# Properties predicted by machine learning

We ran ML-r2SCAN on the interface between OsTc and amorphous HfO2 (remark: a learned potential made the glass) and found that its work of separation W_sep without relaxation is 2.5 J/m².